These calculated values have been blurred a little, so none is exact

At the approximate HSE06 level, nitrogen at a carbon site next to oxygen at a carbon site in C (space group Fd-3m) shows a defect-pair binding energy for N_C(0) + O_C(0) → N_C–O_C(0) of 4.57 eV.